# Output of a DFT surrogate for materials that may not exist

[ML-r2SCAN] trigonal Mn9Al3Co (P-3m1): ε2^inter(0.5 eV) = 61
[ML-r2SCAN] Zr3InCN (P-3m1): ε2^inter(0.5 eV) = 48